Throughout this document, values are a machine-learned model's estimates of what the named functional would produce, not calculations or measurements. Some random noise has been added.

The ML-r2SCAN+rVV10 functional places the relaxed separation work (lower of the values for leaving the impurity on the film or on the substrate) for Bi(0001) on LaScO3(010) (orthorhombic perovskite structure) with 6.1e14 atoms/cm² of H where the two meet (remark: this method failed a lab check: a work of adhesion's change between two substrates) at 0.5 J/m².
For reference, the ML-HSE06 pairing energy (isolated neutral defects minus neutral pair, positive if bound) for P occupying one O site immediately neighbouring one Ga atom in place of a host Al atom in θ-Al2O3 is 0.4 eV.
We consider the InSiV complex in Ge, for which the ML-HSE06 total binding energy (neutral cluster relative to all its separate neutral parts, positive if bound) is 1.4 eV.
ML-r2SCAN puts the interfacial segregation energy (energy at the preferred interface site, taking the semiconductor interior as zero) for a single Li interstitial at the buried interface of Li-covered SiGe(001) (remark: an idealized interface) at -0.21 eV.
ML-HSE06 puts the pair binding energy (energy of the isolated neutral defects minus that of the neutral pair) for a defect pair in SiGe, ordered as zinc blende (the real alloy is random) with substitutional Nb on the Ge site next to the W-on-Ge substitution at 1.3 eV.
As for Re on the Si sublattice paired with Na on the N sublattice at nearest-neighbour distance in orthorhombic Si2N2O (remark: all defects neutral), the pair binding energy with ML-HSE06 comes out at 2.2 eV.
Result for TaN(110) (rock salt structure) coated with In(101), with 3.7e14 atoms/cm² of Si at the boundary (remark: this method has passed no lab check, and failed one on pairs that react), ML-r2SCAN+rVV10 level, relaxed separation work: 1.7 J/m².
Within the ML-HSE06 approximation, the pair stabilization energy (energy saved by combining two neutral defects into a neutral complex) for the Fe_Zn substitutional defect adjacent to the Ni_i defect in ZnSe (F-43m) takes the value about 1.4 eV.
Density functional theory with ML-r2SCAN puts the segregation energy (minimum dopant energy over interface sites minus its energy within the semiconductor) for substitutional Be placed at the TaPt2-on-Si(001) interface (remark: an idealized interface) at -1.8 eV.
For a substitutional C atom at the interface between Mo3P (relaxed from COD 4333614) and Si(111) (remark: an idealized interface), we find the ML-r2SCAN dopant segregation energy (positive if the dopant prefers the semiconductor interior to every interface site) to be about -1.0 eV.
We report the ML-r2SCAN minimum segregation energy (interface minus semiconductor interior, at the most favourable site) for one Na atom in an interstitial position at the interface of Si(111) with an overlayer of Nb3Ir (relaxed from COD 4124664) (remark: an idealized interface) as -1.86 eV.
The table lists the ML-HSE06 defect-defect binding energy for Bi at a site normally held by As and an extra Li atom between lattice sites side by side in AlAs (remark: all defects neutral) as about 0.4 eV.
This section concerns the nearest-neighbour pair of substitutional Sr and one vanadium atom in an interstitial position in silicon, whose binding energy (neutral pair relative to its separate neutral parts, positive if bound) in ML-HSE06 is 2.6 eV.
Question: For the Be-on-Si substitution in the interfacial region of Ga/SiGe(001) (remark: an idealized interface), what is the segregation energy (best interface site versus semiconductor bulk, negative values favour pile-up) in ML-r2SCAN? Answer: about -0.4 eV.
The ML-r2SCAN value of the dopant segregation energy (positive if the dopant prefers the semiconductor interior to every interface site) for an interface between Gd (hcp) and SiGe(001) containing N at an interstitial site (remark: an idealized interface) is -4.8 eV.
